Estimated by a model fitted to DFT

## polar orthorhombic HfO2 [Pca21], lutetium atom occupying a hafnium site paired with a copper interstitial
ML-estimated HSE06 results
pair binding energy (Lu_Hf(-1) + Cu_i(-1) → Lu_Hf–Cu_i(-2)): 0.15 eV